Estimates for ideal, clean interfaces

P-3m1 SnS2(0001) on Fd-3m Si(111) | ML-estimated r2SCAN+rVV10 | work of separation 1.7 J m⁻²
rhombohedral Ca2PI(10-14) covered by trigonal Te(10-10) | ML-estimated r2SCAN+rVV10 | work of separation 0.6 J m⁻²
tetragonal Sn(101) covered by B2 YAg(111) | ML-estimated r2SCAN+rVV10 | work of separation 2.2 J m⁻²
anti-Ruddlesden-Popper Ca4P2O(001) covered by orthorhombic KO(010) | ML-estimated r2SCAN+rVV10 | work of separation 1.1 J m⁻²
Fd-3m TiW(100) [bcc (100)] on Pm-3m MgAg(110) | ML-estimated r2SCAN+rVV10 | work of separation 2.4 J m⁻²
tetragonal Zr2Si(001) covered by hexagonal VB2(10-12) | ML-estimated r2SCAN+rVV10 | work of separation 4.4 J m⁻²
Pca21 ZrO2(100) on Fm-3m HoN(100) | ML-estimated r2SCAN+rVV10 | work of separation 1.7 J m⁻²
NiSi2(110)/Al(111) interface | ML-estimated r2SCAN+rVV10 (remark: this method has passed no lab check, and failed one on pairs that react) | work of separation 2 J m⁻²